Formula	Space group	Case	Functional	Result
Ca2Zn4PtAs3	Cmcm	-	ML-r2SCAN	plasma frequency ω_p 3.2 eV
CsGa2H3P2O10	P21/c	P and Ga on each other's sites, charge: 0	ML-r2SCAN	antisite pair formation energy (nearby sites) 2.9 eV